<!-- BaMg2As2 ML-estimated Debye temperature Θ_D: 322 K -->

Figure 3. Structure of Eu2Ir2S7 [Fd-3m], whose ML-estimated Debye temperature θ_D is 269 K.